ML-DFT-r2SCAN gives Y2Se2Te (space group Cmcm) an E_b (electron polaron) of 33 meV. ML-DFT-r2SCAN predicts that MgCaSrAs2 (space group I4mm, no. 107) has an E_b (electron polaron) of 28 meV. ML-DFT-r2SCAN predicts that Ti2RaBaN4 (space group P4mm, no. 99) has an E_b (electron polaron) of 64 meV. ML-DFT-r2SCAN predicts that KCaZn2B2O6F (space group P-31c, no. 163) has an E_b (electron polaron) of 162 meV. ML-DFT-r2SCAN gives Zn4Ta2Nd4I3N9 (space group P-1, no. 2) an E_b (electron polaron) of 89 meV. ML-DFT-r2SCAN predicts that Cs3PS4 (space group Cmmm, no. 65) has an E_b (electron polaron) of 78 meV. ML-DFT-r2SCAN gives ordered BaTi2Zn0.6Cd0.4N4 (space group P-4m2, no. 115) an E_b (electron polaron) of 99 meV. ML-DFT-r2SCAN gives Sc2CuNaO4 (space group P-6m2, no. 187) an E_b (electron polaron) of 181 meV. ML-DFT-r2SCAN predicts that V3Na5Sb2O15 (space group Pnma, no. 62) has an E_b (electron polaron) of 319 meV. ML-r2SCAN+rVV10 and r2SCAN predicts that PdHgIn8Se8S6 (space group I41md, no. 109) has an E_b (electron polaron) of 22 meV. ML-r2SCAN+rVV10 and r2SCAN predicts that AgGeBiTe2Se2 (space group P1, no. 1) has an E_b (electron polaron) of 10 meV. ML-DFT-r2SCAN predicts that ordered Mg2Sn0.5Si0.5 (space group P4/mmm, no. 123) has an E_b (electron polaron) of 10 meV. ML-r2SCAN+rVV10 and r2SCAN gives Ca(NH3)CO3 (space group Pna21) an E_b (electron polaron) of 228 meV. ML-DFT-r2SCAN gives Ag2PO4 (space group P-1, no. 2) an E_b (electron polaron) of 92 meV. ML-DFT-r2SCAN gives NiNaIO6 (space group P312, no. 149) an E_b (electron polaron) of 180 meV. ML-DFT-r2SCAN gives Ag2CdGeS4 (space group P3m1) an E_b (electron polaron) of 11 meV. ML-DFT-r2SCAN predicts that Sr2GeO4 (space group Pnma, no. 62) has an E_b (electron polaron) of 129 meV. ML-r2SCAN+rVV10 and r2SCAN predicts that AgZnK3Br6 (space group P-1, no. 2) has an E_b (electron polaron) of 58 meV. ML-DFT-r2SCAN predicts that Y2Bi2O7 (space group Cm) has an E_b (electron polaron) of 225 meV. ML-r2SCAN+rVV10 and r2SCAN predicts that PtNiZnMgS4 (space group P42mc, no. 105) has an E_b (electron polaron) of 16 meV. ML-DFT-r2SCAN predicts that K2Zn2C3O9 (space group R3, no. 146) has an E_b (electron polaron) of 180 meV. ML-r2SCAN+rVV10 and r2SCAN predicts that AlCa6Li6Sb7 (space group P63mc, no. 186) has an E_b (electron polaron) of 19 meV. ML-r2SCAN+rVV10 and r2SCAN predicts that Cd2HgSe3 (space group Cc, no. 9) has an E_b (electron polaron) of 4 meV. ML-r2SCAN+rVV10 and r2SCAN predicts that SbS2 (space group P-1, no. 2) has an E_b (electron polaron) of 32 meV.